# Approximate values from a learned model for real and hypothetical materials

Calculations on a neutral Cl vacancy in C6H6ClN (space group P21/c) (Cl-rich) with ML-r2SCAN+rVV10 yield a ΔEf of 2.79 eV.
With ML-r2SCAN with HSE06's shift, we obtain for amorphous Ta54Sb35Al11 oxide (remark: a learned potential made the glass; this method failed a lab check) an estimated optical band gap (Tauc) of 4.50 eV.
With ML-BEEF-vdW, on RPBE's structures, we obtain for a (001)-oriented MnGe3Mo18Pd surface (space group I4/mmm) an E_ads(O) from BEEF-vdW of -0.26 eV.
Calculations on Ti in Ru at 600 K with ML-r2SCAN yield a free energy of solute segregation to grain boundaries of -0.28 eV.
Calculations on a TaC(100) contact to 1L MoSSe (Se side down) with ML-r2SCAN+rVV10 with HSE06 band edges (remark: this method failed a lab check) yield an electron barrier height of 0.38 eV.
With ML-r2SCAN with hybrid band edges, we obtain for the amorphous Ge0.6Ti0.4O1.45N0.36–GaN interface (remark: a learned potential made the glass; this method failed a lab check) an electron tunneling barrier of 0.99 eV.
Calculations on Ba4RbSb3O (space group I4/mcm) with ML-r2SCAN yield an ε∞ of 6.81.
Calculations on a Sc(10-10) contact to 1L InSe with ML-r2SCAN+rVV10 yield a work per unit area to rigidly separate the interface of 5.88 J/m^2.
With ML-r2SCAN with HSE06 band edges, we obtain for Va_Rh in Rh5Nb4As5 (space group I-4) (remark: further charges may be stable) a (+/0) level relative to the valence band maximum of 1.07 eV.
Calculations on amorphous 86.4SiO<sub>2</sub>-10.2Ta<sub>2</sub>O<sub>5</sub>-3.4Y<sub>2</sub>O<sub>3</sub> (mol%) with ML-r2SCAN (remark: a learned potential made the glass) yield an estimated gap with tail states of 4.16 eV.
Calculations on the (010) surface of Ba3Si2O4 (space group C2/c) (from the bulk band edges) with ML-HSE06 yield an ionisation energy of 2.22 eV.
With ML-r2SCAN, we obtain for OsPtAg (space group R-3m) a bare plasma frequency ωpl of 6.17 eV.
Calculations on K2LiTlH2S2 (space group F-43m) (at 300 K) with ML-r2SCAN yield an isotopically pure lattice thermal conductivity of 1.19 W/(m·K).
Calculations on a (10-3)-oriented Ni3V9S3O22 surface (space group P-1) with ML-r2SCAN yield a ΔE_ads(H2O) at the r²SCAN level of -0.85 eV.
Calculations on the GaAs–GaAs1−xSbx (x = 0.4375) heterointerface grown on In0.35Ga0.65As(001) with ML-HSE06 + SOC (remark: this method failed a lab check) yield a ΔEc (GaAs0.5625Sb0.4375 relative to GaAs) of 0.18 eV.
With ML-r2SCAN with hybrid band edges, we obtain for amorphous Si0.9Mg0.1O1.9 on InAs (remark: a learned potential made the glass; this method failed a lab check) an electron tunneling barrier of 4.95 eV.
Calculations on MgPt3 (space group I4/mmm) with ML-r2SCAN yield a shear modulus of 82 GPa.
Calculations on TiAl2 on ZnSe(001) with ML-r2SCAN yield an interfacial energy of 0.68 J/m^2.
Calculations on NbZrTe4 (space group C2/m) with ML-r2SCAN+rVV10 yield a shear modulus of 21.9 GPa.
Calculations on Si0.09375Ge0.90625/Ge0.9375Sn0.0625 on GaAs(001) with ML-HSE06 + SOC (remark: this method failed a lab check) yield a ΔEc (Ge0.9375Sn0.0625 relative to Si0.09375Ge0.90625) of -0.08 eV.
Calculations on a (110)-oriented Al2MgLa2O7 surface (space group P-421m) with ML-r2SCAN yield a surface energy γ of 1.36 J/m^2.
With an ML model of an optimally tuned hybrid with spin-orbit coupling, we obtain for gallium orthotantalate (space group C2/m) an estimated bandgap energy of 6.56 eV.
Calculations on Sc8Ag2Zn (space group C2/m) with ML-r2SCAN yield an estimated bandgap energy of 0.00 eV.
With ML-r2SCAN+rVV10, we obtain for a-Si23.3Al7.1La4.9O64.7 (remark: a learned potential made the glass) a mass density (ρ) of 3.03 g cm⁻³.